## trigonal KCaBiCl6 [P-31c, No. 163]
ML-r2SCAN shifted to the HSE06 gap + spin-orbit coupling results
predicted onset above band gap: 0.00 eV

## trigonal KGaAsH [P3m1, No. 156]
ML-r2SCAN shifted to the HSE06 gap results
refractive index at 589 nm (across c): 3.2

## cubic Y4Hf6Si9Ge2Pt16 [Fm-3m, No. 225]
ML-DFT-r2SCAN results
Debye temperature of the mean phonon frequency: 326 K

## tetragonal RaTeHF3 [P4_2/n, No. 86]
ML-DFT-r2SCAN results
vibrational free energy (600 K): -111 meV/atom

## RbVAs2Se7 [C2]
ML-r2SCAN+rVV10 results
Poisson ratio: 0.29

## Li2(AlF4)F [I41/amd]
ML-DFT-r2SCAN results
widest phonon gap: 14 cm-1

## cubic ZnPd2 [Fd-3m, No. 227]
ML-DFT-r2SCAN results
bulk over shear modulus: 3.5

## hexagonal Hf6FeTe2 [P-62m, No. 189]
ML-DFT-r2SCAN results
resistivity times mean free path: 22 ×10⁻¹⁶ Ω m²

## tetragonal VNi5In [P4/mmm, No. 123]
ML-DFT-r2SCAN results
interband ε2 (0.75 eV): 59

## rhombohedral K4Zr3Se6 [R-3m, No. 166]
ML-r2SCAN+rVV10 results
transverse sound speed: 2.5 km/s

## hexagonal ScPd3Ga2 [P6_3/mmc, No. 194]
ML-DFT-r2SCAN results
daylight through a 10 nm film: 38 %

## tetragonal NbZn2Ir [P4/mmm, No. 123]
ML-DFT-r2SCAN results
interband ε2 (1.5 eV): 27